Approximate values from a learned model for known or invented materials

We ran ML-HSE06+SOC on an Al0.375Ga0.625As0.4375P0.5625/In0.3125Al0.6875As0.875P0.125 heterostructure (substrate: GaAs(001)) (remark: this method failed a lab check) and found that its electron barrier from the first layer into the second is 0.04 eV.

We ran ML-r2SCAN meta-GGA on orthorhombic Ca7N6Sn in No. 60 and found that its static dielectric constant is 18.9.

We ran ML-r²SCAN+D3 on amorphous As34Si16Se37Te13 (remark: a learned potential made the glass) and found that its formation energy is -0.10 eV/atom.

When orthorhombic CaO3Zn2 in No. 62 is calculated with ML-r2SCAN meta-GGA, the electronic permittivity by r2SCAN is 3.88.

When monoclinic Cd2P2Se6 in No. 12 is calculated with ML-r²SCAN+rVV10, the electron effective mass is 0.219 electron masses.

We ran ML-r²SCAN+rVV10 with HSE06 band edges on monolayer BiOI on 1T-TaS2 (remark: this method failed a lab check) and found that its electron barrier is 0.45 eV.

When the GaP(110)/PdSe2(001) interface is calculated with ML-r²SCAN+rVV10 (remark: this method failed a lab check), the work of separation is 0.37 J/m².

We ran ML-HSE06+SOC on a Ga0.3125Al0.6875P/Ga0.375Al0.625P heterostructure (substrate: AlP(110)) (remark: this method failed a lab check) and found that its hole barrier from the first layer into the second is -0.04 eV.

When triclinic C32H20N4 in No. 2 is calculated with ML-r²SCAN+rVV10, the estimated band gap is 2.44 eV.

When the interface between Pb(111) and Ta2Si(101) is calculated with ML-r²SCAN+rVV10 (remark: this method failed a lab check), the work of separation is 2.03 J/m².

We ran ML-r2SCAN meta-GGA on Hf3PtAu2Zn3 in P-62m and found that its shear modulus is 54 GPa.

When crystalline Hf3Ta on a-Al2O3 is calculated with ML-r2SCAN meta-GGA (remark: a learned potential made the glass), the unrelaxed work of separation is 4.10 J/m².